Machine-learning estimates, not calculations

| Crystal | Space group | Case | Method | Result |
|---|---|---|---|---|
| SiC | F-43m | In migration by the vacancy mechanism, 3C, on Si's site, paired with a vacancy of Si, charge +1 | ML-predicted r2SCAN | migration barrier 6.83 eV |
| monoclinic HfO2 | - | C on O's site next to interstitial Be | ML-predicted HSE06 | binding energy (positive if they attract) (C_O(+4) + Be_i(+2) → C_O–Be_i(+6)) -1.19 eV |